{"compound": "PbSe", "space_group": "Fm-3m", "system": "Cd on Pb's site", "method": "ML-r2SCAN+rVV10 with HSE06 band edges", "remark": "further charges may be stable", "(0/-) level relative to the valence band maximum [eV]": 0.94}
{"compound": "orthorhombic GaInRa₂O₅", "space_group": "Imma, #74", "system": "Mg replacing Ga (Mg_Ga)", "method": "ML-HSE06 hybrid DFT", "remark": "further charges may be stable", "(0/-) level relative to the valence band maximum [eV]": 0.24}
{"compound": "KPO3", "space_group": "P21/c", "system": "C on O's site", "method": "ML-HSE06 hybrid DFT", "remark": "further charges may be stable", "(0/-) level relative to the valence band maximum [eV]": 3.60}
{"compound": "monoclinic Hg₂SrO₂Cl₂", "space_group": "P2₁/c, #14", "system": "Li replacing Sr (Li_Sr)", "method": "ML-r2SCAN with HSE06 band edges", "remark": "further charges may be stable", "(0/-) level relative to the valence band maximum [eV]": 0.93}
{"compound": "BiScF6", "space_group": "R-3", "system": "Zn on Sc's site", "method": "ML-HSE06 hybrid DFT", "remark": "further charges may be stable", "(0/-) level relative to the valence band maximum [eV]": 0.75}
{"compound": "monoclinic Ga₂BaGe₂O₈", "space_group": "P2₁/c, #14", "system": "K replacing Ba (K_Ba)", "method": "ML-DD-RSH-CAM", "remark": "further charges may be stable", "(0/-) level relative to the valence band maximum [eV]": 2.62}
{"compound": "orthorhombic ScCuBaTe₂Se", "space_group": "Cmcm, #63", "system": "P replacing Se (P_Se)", "method": "ML-r2SCAN+rVV10 with HSE06 band edges", "remark": "further charges may be stable", "(0/-) level relative to the valence band maximum [eV]": 0.00}
{"compound": "monoclinic W₃Zr₃SrBa₂N₁₂", "space_group": "P2₁/m, #11", "system": "Si replacing N (Si_N)", "method": "ML-r2SCAN with HSE06 band edges", "remark": "further charges may be stable", "(0/-) level relative to the valence band maximum [eV]": 1.87}
{"compound": "monoclinic FeAs₄", "space_group": "P2₁/c, #14", "system": "As vacancy (V_As)", "method": "ML-HSE06 hybrid DFT", "remark": "further charges may be stable", "(0/-) level relative to the valence band maximum [eV]": 0.76}
{"compound": "monoclinic Zn₂Ge₂AsP₃", "space_group": "C2, #5", "system": "As vacancy (V_As)", "method": "ML-DD-RSH-CAM", "remark": "further charges may be stable", "(0/-) level relative to the valence band maximum [eV]": 0.70}
{"compound": "orthorhombic aluminum tetraoxycarbide (Al₄CO₄)", "space_group": "Cmc2₁, #36", "system": "Mg replacing Al (Mg_Al)", "method": "ML-r2SCAN with HSE06 band edges", "remark": "further charges may be stable", "(0/-) level relative to the valence band maximum [eV]": 2.51}
{"compound": "monoclinic Ga₂Ca₃As₄", "space_group": "C2/c, #15", "system": "Ga antisite on the Ca site (Ga_Ca)", "method": "ML-HSE06 hybrid DFT", "remark": "further charges may be stable", "(0/-) level relative to the valence band maximum [eV]": 0.37}
{"compound": "triclinic C₃H₄GaN₂Cl₃", "space_group": "P-1, #2", "system": "H vacancy (V_H)", "method": "ML-r2SCAN+rVV10 with HSE06 band edges", "remark": "further charges may be stable", "(0/-) level relative to the valence band maximum [eV]": 3.21}
{"compound": "monoclinic KSb", "space_group": "P2₁/c, #14", "system": "Sn replacing Sb (Sn_Sb)", "method": "ML-r2SCAN+rVV10 with HSE06 band edges", "remark": "further charges may be stable", "(0/-) level relative to the valence band maximum [eV]": 0.80}
{"compound": "orthorhombic Sc₂BaTe₄", "space_group": "Pnma, #62", "system": "K replacing Ba (K_Ba)", "method": "ML-HSE06 hybrid DFT", "remark": "further charges may be stable", "(0/-) level relative to the valence band maximum [eV]": 0.01}
{"compound": "trigonal Mg₂CaAs₂", "space_group": "P-3m1, #164", "system": "Mg self-interstitial (Mgᵢ)", "method": "ML-HSE06 hybrid DFT", "remark": "further charges may be stable", "(0/-) level relative to the valence band maximum [eV]": 2.05}
{"compound": "In2AlSb3", "space_group": "I-4m2", "system": "Mg on Al's site", "method": "ML-HSE06 hybrid DFT", "remark": "further charges may be stable", "(0/-) level relative to the valence band maximum [eV]": 0.03}
{"compound": "SiCuScSe2S", "space_group": "Cmcm", "system": "N on S's site", "method": "ML-HSE06 hybrid DFT", "remark": "further charges may be stable", "(0/-) level relative to the valence band maximum [eV]": 0.08}
{"compound": "C2H4B2O2", "space_group": "C2/c", "system": "O vacancy", "method": "ML-HSE06 hybrid DFT", "remark": "further charges may be stable", "(0/-) level relative to the valence band maximum [eV]": 4.74}
{"compound": "orthorhombic YLaTe₃", "space_group": "Cmcm, #63", "system": "Mg replacing La (Mg_La)", "method": "ML-r2SCAN+rVV10 with HSE06 band edges", "remark": "further charges may be stable", "(0/-) level relative to the valence band maximum [eV]": 0.01}
{"compound": "triclinic C₁₄H₁₈N₂OS", "space_group": "P-1, #2", "system": "S vacancy (V_S)", "method": "ML-HSE06 hybrid DFT", "remark": "further charges may be stable", "(0/-) level relative to the valence band maximum [eV]": 3.78}
{"compound": "orthorhombic strontium trisulfide (SrS₃)", "space_group": "Aea2, #41", "system": "N replacing S (N_S)", "method": "ML-DD-RSH-CAM", "remark": "further charges may be stable", "(0/-) level relative to the valence band maximum [eV]": 1.66}
{"compound": "monoclinic Sc₂BaSi₃O₁₀", "space_group": "P2₁/m, #11", "system": "Cr replacing Sc (Cr_Sc)", "method": "ML-r2SCAN with HSE06 band edges", "remark": "further charges may be stable", "(0/-) level relative to the valence band maximum [eV]": 4.82}
{"compound": "BaV2Bi2MoO12", "space_group": "C2/c", "system": "V vacancy", "method": "ML-DD-RSH-CAM", "remark": "further charges may be stable", "(0/-) level relative to the valence band maximum [eV]": 2.54}